Predictions of a model fitted to DFT for possibly hypothetical materials.

ML-r2SCAN+U+rVV10 run on MgTi8O16 (space group P1, No. 1), T/K = 300 finished: lattice thermal conductivity κ_pure of isotopically pure material = 5 W m⁻¹ K⁻¹